Surrogate-model predictions

{"formula": "WC(101̄1) [P6̄m2]/Cr₃Si(110) [Pm3̄n] stack", "xc": "ML-predicted r2SCAN+rVV10", "ideal work of separation (W_sep) [J/m^2]": 5.21}
{"formula": "Im-3m Mo(111) on Fm-3m Mg2Ge(111)", "xc": "ML-predicted r2SCAN+rVV10", "remark": "this method failed a lab check: work of separation", "ideal work of separation (W_sep) [J/m^2]": 3.14}
{"formula": "MgPd(110) [Pm3̄m]/ScPt(111) [Pm3̄m] stack", "xc": "ML-predicted r2SCAN+rVV10", "ideal work of separation (W_sep) [J/m^2]": 2.53}
{"formula": "Pm-3n W(110) on Pca21 HfO2(110)", "xc": "ML-predicted r2SCAN+rVV10", "remark": "this method failed a lab check: work of separation", "ideal work of separation (W_sep) [J/m^2]": 3.04}